{"formula": "RbSrCaCoSb2", "sg": "P-1", "xc": "ML-r2SCAN+rVV10", "electron band mass [m0]": 1.84}